Machine-learning estimates, not calculations

Formula, Functional, Remark, Work of separation [J/m²]
orthorhombic Ru2Si(001) on top of perovskite LaRhO3(100), ML-predicted r2SCAN+rVV10, this method failed a lab check: work of separation, 3.43
rhombohedral Ba2BiSbO6(01-12) on top of orthorhombic Sr3As4(110), ML-predicted r2SCAN+rVV10, -, 1.09
γ′-Cu3Al(001) on top of delafossite CuCrO2(11-20), ML-predicted r2SCAN+rVV10, this method failed a lab check: work of separation, 1.87
fcc Pt(111) on top of orthorhombic ZrPtGe(001), ML-predicted r2SCAN+rVV10, -, 4.08
P63/mcm Hf5Si3(0001) on P-6m2 WC(10-10), ML-predicted r2SCAN+rVV10, -, 3.84
orthorhombic PtO2(100) on top of hexagonal GaS(0001), ML-predicted r2SCAN+rVV10, -, 0.37
SnO2(100) (rutile type) with a Rh(001) overlayer, ML-predicted r2SCAN+rVV10, this method failed a lab check: a work of adhesion's change between two substrates, 2.1
TaC(001) (rock salt type) with a Sb(0001) overlayer, ML-predicted r2SCAN+rVV10, "this method has passed no lab check, and failed one on pairs that react", 0.75
trigonal NiTe2(0001) on top of hexagonal Hf5Si3(0001), ML-predicted r2SCAN+rVV10, -, 2.58
cubic ThN(100) on top of hexagonal Ru(0001), ML-predicted r2SCAN+rVV10, -, 2.96
hexagonal SrPd5(11-21) on top of hexagonal Ti2AlC(0001), ML-predicted r2SCAN+rVV10, -, 4.31
IrO2(110) (rutile type) with a Ga(010) overlayer, ML-predicted r2SCAN+rVV10, "this method has passed no lab check, and failed one on pairs that react", 2.61
OsO2(110) (rutile type) with a Ba(110) overlayer, ML-predicted r2SCAN+rVV10, "this method has passed no lab check, and failed one on pairs that react", 2.85
FeB-type ZrGe(001) on top of rhombohedral TlErS2(0001), ML-predicted r2SCAN+rVV10, this method failed a lab check: work of separation, 0.94
Cmc21 Ag2GeS3(100) on Fm-3m HfO2(111), ML-predicted r2SCAN+rVV10, -, 0.36
P213 CoSi(110) on R-3m RbPrSe2(10-14), ML-predicted r2SCAN+rVV10, this method failed a lab check: work of separation, 0.9
rhombohedral NaRhO2(0001) on top of trigonal Ge2As2Te5(0001), ML-predicted r2SCAN+rVV10, -, 0.66
R3c BiAlO3(11-20) on R-3 BiI3(01-12), ML-predicted r2SCAN+rVV10, -, 0.58
orthorhombic VB(001) on top of B27-TiB(001), ML-predicted r2SCAN+rVV10, -, 4.87
cubic GaN(110) on top of TiO2(100) [P4_2/mnm], ML-predicted r2SCAN+rVV10, -, 0.58
R-3m NaScO2(0001) on Cmc21 Mg2PN3(100), ML-predicted r2SCAN+rVV10, -, 1.17
Heusler Co2MnGe(111) on top of hexagonal ScAl3C3(0001), ML-predicted r2SCAN+rVV10, this method failed a lab check: work of separation, 3.49
TiSi2(021) [Cmcm] on top of rhombohedral YOF(01-12), ML-predicted r2SCAN+rVV10, this method failed a lab check: work of separation, 0.82
P42/mnm IrO2(101) on Fm-3m Rh2P(111), ML-predicted r2SCAN+rVV10, -, 2.15